Predictions of a model fitted to DFT for real and hypothetical materials (not simulated directly)

| Compound | Theory | Remark | Unrelaxed W_sep [J/m2] |
|---|---|---|---|
| crystalline MoIr on amorphous Al2O3 | ML-r²SCAN | a learned potential made the glass | 2.34 |
| crystalline Ni3Zr on amorphous Al2O3 | ML-r²SCAN | a learned potential made the glass | 3.07 |
| crystalline Ca₃HfC₄/a-SiO₂ gate stack | ML-r²SCAN | a learned potential made the glass | 2.68 |
| Mg₃Mn/a-ZrO₂ gate stack | ML-r²SCAN | a learned potential made the glass | 1.93 |
| HfRh/a-ZrO₂ gate stack, with 2 interfacial O atoms per nm² | ML-r²SCAN | a learned potential made the glass | 4.14 |
| Ta3Si on amorphous ZrO2 | ML-r²SCAN | a learned potential made the glass | 2.90 |
| crystalline V3Zr on amorphous ZrO2 | ML-r²SCAN | a learned potential made the glass | 4.31 |
| ScPb/a-Al₂O₃ gate stack | ML-r²SCAN | a learned potential made the glass | 1.70 |
| crystalline Lu3Ta on amorphous HfO2 | ML-r²SCAN | a learned potential made the glass | 4.43 |
| Cr₃Lu/a-HfO₂ gate stack | ML-r²SCAN | a learned potential made the glass | 3.54 |
| crystalline Al₃W/a-ZrO₂ gate stack | ML-r²SCAN | a learned potential made the glass | 2.26 |
| Pd₃Ta/a-SiO₂ gate stack | ML-r²SCAN | a learned potential made the glass | 0.49 |
| Ta3Sb on amorphous HfO2 with 2 O/nm² between them | ML-r²SCAN | a learned potential made the glass | 2.18 |
| Os₃Ni/a-HfO₂ gate stack | ML-r²SCAN | a learned potential made the glass | 2.16 |
| crystalline IrTc/a-Al₂O₃ gate stack, with 7 interfacial O atoms per nm² | ML-r²SCAN | a learned potential made the glass | 1.55 |
| crystalline Ru₃Pd/a-HfSiO₄ gate stack | ML-r²SCAN | a learned potential made the glass | 0.86 |